Ti₃Be₇Si₂ (R3m) / ML-DFT (r2SCAN) / predicted electronic band gap: 0.00 eV
Y2Au on Ga2AsSb(110) / ML-DFT (r2SCAN) / interface energy E_int: -1.24 J/m²
Sr(ClO₄)₂·4H₂O (P1̄) / ML-r2SCAN+rVV10 / predicted electronic band gap: 6.38 eV
PbTiO₃/PbZr₀.₅Sn₀.₅O₃ interface, strained to SrTiO₃ (001) / an ML model of a dielectric-dependent hybrid + SOC (remark: this method failed a lab check) / ΔEc (PbZr₀.₅Sn₀.₅O₃ relative to PbTiO₃): 0.41 eV
monolayer WSSe (S side down) on Ag(110) / ML-r2SCAN+rVV10 / unrelaxed work of adhesion: 0.73 J/m²
V₆Si₇As₅ (Cmm2) / ML-DFT (r2SCAN) / ΔEf: -0.39 eV/atom
C₂H₆O₆Zn (Cmmm), (201) slab / ML-DFT (r2SCAN) / valence band maximum below the vacuum level: 6.69 eV
Tl₂HgF₅ (C2/c) / ML-DFT (r2SCAN) / predicted electronic band gap: 2.16 eV
Pt₃Sn(111) on a CaWO₄(001) (scheelite type) substrate / ML-r2SCAN+rVV10 with HSE06 band edges / electron injection barrier: 1.61 eV
amorphous lanthanum zirconium oxide (La₀.₆₇Zr₀.₃₃O₁.₆₆₅) / ML-r2SCAN with HSE06's shift (remark: a learned potential made the glass; this method failed a lab check) / predicted optical band gap (Tauc): 5.14 eV
Hg₀.₀₆₂₅Zn₀.₉₃₇₅S₀.₈₁₂₅Te₀.₁₈₇₅/GaAs interface, strained to ZnSe₀.₅Te₀.₅ (001) / ML-HSE06 + SOC (remark: this method failed a lab check) / ΔEc (GaAs relative to Hg₀.₀₆₂₅Zn₀.₉₃₇₅S₀.₈₁₂₅Te₀.₁₈₇₅): -0.26 eV
Cmcm YGe(001) on R-3m Bi(01-12) / ML-r2SCAN+rVV10 (remark: this method failed a lab check) / ideal work of separation (W_sep): 1.06 J/m²
ThNiCu₂ (R3̄m) / ML-hybrid DFT (HSE06) / predicted electronic band gap: 0.00 eV
Ga₂B (P1̄) / ML-DFT (r2SCAN) / ΔEf: 0.06 eV/atom
Na₃Ag(C₂O₄)₂ (P1) / ML-DFT (r2SCAN) / predicted electronic band gap: 2.97 eV
Cu₁₁Pd₃ (Pbcm) / ML-DFT (r2SCAN) / ΔEf: -0.07 eV/atom
Ca₂Pt₃Ag (R3̄m), neutral platinum vacancy, Pt-rich / ML-r2SCANh / E_form: 2.19 eV
amorphous Se-As-Sb-Te-Ge (31 at.% As, 8 at.% Sb, 8 at.% Te and 6 at.% Ge, balance Se) / ML-r2SCAN+D3 (remark: a learned potential made the glass) / per-atom formation energy: -0.04 eV/atom
N-terminated diamond(100) contacted by HfW₂ / ML-r2SCAN with HSE06 band edges (remark: this method failed a lab check) / electron injection barrier: 3.47 eV
NaAuGa₂Te₄ (I4̄), temperature: 300 / ML-r2SCAN+rVV10 / isotopically pure average lattice thermal conductivity at 300 K (r2SCAN, BTE): 0.35 W m⁻¹ K⁻¹
TlBi₁₅O₈F₃₂ (P1) / ML-r2SCAN and r2SCAN+rVV10 / static dielectric constant ε0: 30.8
V₂AuGa (I4/mmm), (001) slab / ML-DFT (r2SCAN) / E_vac − EF: 4.50 eV
ZrMn2InFe5NiSe8 (P21/m) / ML-r2SCAN+rVV10 / predicted electronic band gap: 0.00 eV
Bi(011̄2)/1L α-In₂Se₃ (tetrahedral In down) junction / ML-r2SCAN+rVV10 / unrelaxed work of adhesion: 0.28 J/m²
ordered Ge₀.₁₈₇₅Sn₀.₈₁₂₅ (P1), (001) slab / ML-DFT (r2SCAN) / γ_surf: 0.70 J/m²
H-terminated diamond(110) contacted by Sb / ML-DFT (r2SCAN) / interface energy E_int: -0.46 J/m²
Y₂ScNi (Pnma) / ML-DFT (r2SCAN) / room-temperature resistivity: 187 μΩ·cm
β-(Al₀.₇₅In₀.₂₅)₂O₃/β-(Al₀.₆₂₅Ga₀.₃₇₅)₂O₃ interface, strained to β-Al₀.₇₅In₀.₅Ga₀.₇₅O₃ (001) / an ML model of a dielectric-dependent hybrid + SOC (remark: this method failed a lab check) / ΔEc (β-Al₁.₂₅Ga₀.₇₅O₃ relative to β-Al₁.₅In₀.₅O₃): 0.19 eV
amorphous Zn-H-N (14 at.% H and 11 at.% N, balance Zn, 2.542 g/cc) / ML-r2SCAN+rVV10 (remark: a learned potential made the glass) / energy of formation ΔEf: 0.12 eV/atom
GaAs0.6875P0.3125/In0.0625Al0.9375As on GaAs(001) / ML-HSE06 + SOC (remark: this method failed a lab check) / ΔEc (In₀.₀₆₂₅Al₀.₉₃₇₅As relative to GaAs₀.₆₈₇₅P₀.₃₁₂₅): -0.05 eV
Li₂Zr₅O₉ (P1) / ML-DFT (r2SCAN) / predicted electronic band gap: 0.73 eV
La₀.₅Bi₀.₅ScO₃/SrHf₀.₂₅Sn₀.₇₅O₃ interface, strained to SrTiO₃ (001) / an ML model of a dielectric-dependent hybrid + SOC (remark: this method failed a lab check) / ΔEv (La₀.₅Bi₀.₅ScO₃ relative to SrHf₀.₂₅Sn₀.₇₅O₃): 1.64 eV